Machine-learning estimates, not calculations

P63/mmc AuSn(0001) on Fm-3m Na2Te(111) | surrogate r2SCAN+rVV10 (remark: this method failed a lab check: work of separation) | work of separation: 0.74 J/m²
MgPd (111) with an α-W (111) overlayer | surrogate r2SCAN+rVV10 | work of separation: 4.76 J/m²
CuAl (001) with a Co₂AlSi₂ (01-11) overlayer | surrogate r2SCAN+rVV10 | work of separation: 3.38 J/m²
I41md TaP(101) on Fm-3m PbS(100) | surrogate r2SCAN+rVV10 (remark: this method failed a lab check: work of separation) | work of separation: 1.73 J/m²
Hf₂N₂S (01-11) with a Hf₂Si (211) overlayer | surrogate r2SCAN+rVV10 (remark: this method failed a lab check: work of separation) | work of separation: 1.92 J/m²
WB (112) with a LaMg₂ (100) overlayer | surrogate r2SCAN+rVV10 | work of separation: 2.86 J/m²
Hf₅Ge₃ (10-10) with a TiIr₃ (100) overlayer | surrogate r2SCAN+rVV10 | work of separation: 5.73 J/m²
SrS (100) with a Ta₂B (001) overlayer | surrogate r2SCAN+rVV10 (remark: this method failed a lab check: work of separation) | work of separation: 1.21 J/m²